Estimates from a network trained on simulations for known or invented materials

amorphous Se69La27Sr4 oxide; ML-r2SCAN (remark: a learned potential made the glass); estimated E_g including tail states 3.34 eV
glassy (La2O3)0.282(HfO2)0.513(SiO2)0.205; ML-r²SCAN with HSE06's shift (remark: a learned potential made the glass; this method failed a lab check); estimated Tauc gap 5.64 eV
Bi2Te3O12 (P-3m1), paired Bi-on-Te and Te-on-Bi antisites, charge: 0; ML-r2SCAN; ΔE for site exchange of a nearby atom pair 2.75 eV
KPt2IrSe6 (P63/mcm); ML-r²SCAN+rVV10; bulk modulus K 34.6 GPa
RaPoF4 (I4/mcm); ML-r²SCAN+U; valence-band hole effective mass 10.3 m_0
YNi4Al (F-43m); ML-r2SCAN; bulk resistivity at room temperature 33.1 μΩ·cm
Nb2P (Pnma), (112) facet; ML-r2SCAN; E_vac − E_F 4.03 eV
Ag3Sc(PO4)2 (C2/m); ML-r2SCAN; r2SCAN high-frequency relative permittivity 3.74